Predictions of a model fitted to DFT (not calculations):

monoclinic C11H10AgN3O3 in P2/c, no. 13 by ML-hybrid DFT (HSE06) -> predicted Eg 3.36 eV
monoclinic SrSe2Te in Cc, no. 9 by ML-hybrid DFT (HSE06) -> predicted Eg 1.21 eV
BaUO2(PO4)F in P21/c by ML-hybrid DFT (HSE06) -> predicted Eg 4.26 eV
monoclinic LaSc3Se2 in C2/m, no. 12 by ML-hybrid DFT (HSE06) -> predicted Eg 0.00 eV
orthorhombic LaYMgAu2O5 in Cmm2, no. 35 by ML-hybrid DFT (HSE06) -> predicted Eg 2.92 eV
triclinic Ra2CeGd2OsO9 in P-1, no. 2 by ML-hybrid DFT (HSE06) -> predicted Eg 1.64 eV
tetragonal NH4Al4Cl5 in P-4, no. 81 by ML-DD-RSH-CAM with spin-orbit coupling -> predicted Eg 7.25 eV
orthorhombic CuYSnS3 in Cmc21, no. 36 by ML-DD-r2SCANH with spin-orbit coupling -> predicted Eg 2.06 eV
orthorhombic YAgCl4 in Cmmm, no. 65 by ML-HSEsol -> predicted Eg 4.07 eV
monoclinic KPH2Se2 in C2/m, no. 12 by ML-hybrid DFT (HSE06) -> predicted Eg 2.89 eV
Cu2MnRu3(PO4)6 in Cm by ML-hybrid DFT (HSE06) -> predicted Eg 1.03 eV
orthorhombic Sc2GeSe in Cmcm, no. 63 by ML-hybrid DFT (HSE06) -> predicted Eg 0.00 eV
monoclinic Sn3Te2S10 in C2/m, no. 12 by ML-hybrid DFT (HSE06) -> predicted Eg 1.43 eV
cubic Ni4Rh2Se9 in F-43m, no. 216 by ML-hybrid DFT (HSE06) -> predicted Eg 0.00 eV
monoclinic Ag3AcCe2Se6 in C2/m, no. 12 by ML-hybrid DFT (HSE06) -> predicted Eg 2.62 eV
rhombohedral Cs9Ba5Ag9Sb2N6 in R-3m, no. 166 by ML-hybrid DFT (HSE06) -> predicted Eg 0.93 eV
orthorhombic CuBeAsSe in Pmn21, no. 31 by ML-hybrid DFT (HSE06) -> predicted Eg 0.22 eV
monoclinic KCdO3·H2O in P21/m, no. 11 by ML-hybrid DFT (HSE06) -> predicted Eg 2.25 eV
monoclinic TlScCr2O8 in C2/m, no. 12 by ML-GW (G0W0@r2SCAN) -> predicted Eg 4.28 eV
CsMgScBr6 in P312 by ML-hybrid DFT (HSE06) -> predicted Eg 4.68 eV
orthorhombic BaLaFe4AsPN2 in Cmcm, no. 63 by ML-hybrid DFT (HSE06) -> predicted Eg 0.00 eV
hexagonal RbAl(SeO3)2 in P63mc, no. 186 by ML-hybrid DFT (HSE06) -> predicted Eg 6.07 eV
monoclinic RaMn(SO4)2 in C2/m, no. 12 by ML-hybrid DFT (HSE06) -> predicted Eg 6.00 eV
MgAgMo4W2Se12 in P-421c by ML-hybrid DFT (HSE06) -> predicted Eg 0.99 eV